At the ML model of a dielectric-dependent hybrid + spin-orbit coupling level, Y0.5Bi0.5ScO3/AgTaO3 on a (001) K0.5Ag0.5TaO3 substrate (remark: this method failed a lab check) shows a valence band step from AgTaO3 to Y0.5Bi0.5ScO3 of 0.34 eV.
At the ML model of a dielectric-dependent hybrid + spin-orbit coupling level, NaSbO3/LaAl0.5In0.5O3 on a (001) Ba0.5Pb0.5TiO3 substrate (remark: this method failed a lab check) shows a valence band step from LaAl0.5In0.5O3 to NaSbO3 of -0.57 eV.
According to an ML model of a dielectric-dependent hybrid + spin-orbit coupling, La0.5Y0.5ScO3/Sr0.5Pb0.5SnO3 on a (001) K0.5Na0.5TaO3 substrate (remark: this method failed a lab check) has a valence band step from Sr0.5Pb0.5SnO3 to La0.5Y0.5ScO3 of -0.49 eV.
At the ML model of a dielectric-dependent hybrid + spin-orbit coupling level, β-Al1.25In0.5Ga0.25O3/β-Al0.25In0.25Ga1.5O3 on a (−201) β-AlIn0.5Ga0.5O3 substrate (remark: this method failed a lab check) shows a valence band step from β-Al0.25In0.25Ga1.5O3 to β-Al1.25In0.5Ga0.25O3 of -0.07 eV.
At the ML model of a dielectric-dependent hybrid + spin-orbit coupling level, β-AlGaO3/β-Al0.75Ga1.25O3 on β-AlIn0.25Ga0.75O3(−201) (remark: this method failed a lab check) shows a valence band step from β-Al0.75Ga1.25O3 to β-AlGaO3 of -0.08 eV.
At the ML model of a dielectric-dependent hybrid + spin-orbit coupling level, BaHf0.5Ti0.5O3/Ba0.5Sr0.5HfO3 on a (001) Sr0.5Pb0.5SnO3 substrate (remark: this method failed a lab check) shows a valence band step from Ba0.5Sr0.5HfO3 to BaHf0.5Ti0.5O3 of 0.38 eV.
According to an ML model of a dielectric-dependent hybrid + spin-orbit coupling, K0.5Ag0.5SbO3/NaTaO3 on a (001) KNbO3 substrate (remark: this method failed a lab check) has a valence band step from NaTaO3 to K0.5Ag0.5SbO3 of 0.57 eV.
According to an ML model of a dielectric-dependent hybrid + spin-orbit coupling, BaTi0.5Ge0.5O3/PbSnO3 on SrTiO3(001) (remark: this method failed a lab check) has a valence band step from PbSnO3 to BaTi0.5Ge0.5O3 of -0.49 eV.
According to an ML model of a dielectric-dependent hybrid + spin-orbit coupling, SrZr0.5Ti0.5O3/AgNb0.75Sb0.25O3 on a (001) SrHf0.25Ge0.75O3 substrate (remark: this method failed a lab check) has a valence band step from AgNb0.75Sb0.25O3 to SrZr0.5Ti0.5O3 of -0.81 eV.
At the ML model of a dielectric-dependent hybrid + spin-orbit coupling level, NaTaO3/KTa0.5Sb0.5O3 on KTaO3(001) (remark: this method failed a lab check) shows a valence band step from KTa0.5Sb0.5O3 to NaTaO3 of 0.33 eV.
At the ML model of a dielectric-dependent hybrid + spin-orbit coupling level, NaSbO3/PbHf0.25Sn0.75O3 on SrTiO3(001) (remark: this method failed a lab check) shows a valence band step from PbHf0.25Sn0.75O3 to NaSbO3 of -1.45 eV.
At the ML model of a dielectric-dependent hybrid + spin-orbit coupling level, Ca0.5Pb0.5SnO3/Ba0.5Sr0.5TiO3 on NaSbO3(001) (remark: this method failed a lab check) shows a valence band step from Ba0.5Sr0.5TiO3 to Ca0.5Pb0.5SnO3 of 0.68 eV.
At the ML model of a dielectric-dependent hybrid + spin-orbit coupling level, β-Al0.75In0.25GaO3/β-Al1.5In0.5O3 on a (001) β-Ga2O3 substrate (remark: this method failed a lab check) shows a valence band step from β-Al1.5In0.5O3 to β-Al0.75In0.25GaO3 of 0.23 eV.
According to an ML model of a dielectric-dependent hybrid + spin-orbit coupling, β-Al0.75In0.25GaO3/β-Al0.5Ga1.5O3 on a (010) β-Al0.5In0.25Ga1.25O3 substrate (remark: this method failed a lab check) has a valence band step from β-Al0.5Ga1.5O3 to β-Al0.75In0.25GaO3 of -0.07 eV.
At the ML model of a dielectric-dependent hybrid + spin-orbit coupling level, KNbO3/Ba0.5Sr0.5HfO3 on a (001) SrTiO3 substrate (remark: this method failed a lab check) shows a valence band step from Ba0.5Sr0.5HfO3 to KNbO3 of 0.20 eV.
At the ML model of a dielectric-dependent hybrid + spin-orbit coupling level, β-Al0.75Ga1.25O3/β-In0.5Ga1.5O3 on a (010) β-Al0.75Ga1.25O3 substrate (remark: this method failed a lab check) shows a valence band step from β-In0.5Ga1.5O3 to β-Al0.75Ga1.25O3 of -0.08 eV.